Estimates for ideal, clean interfaces

formula	theory	work of separation [J/m²]
HfW2 (111)/LaZn5 (0001) interface	surrogate r2SCAN+rVV10	4.48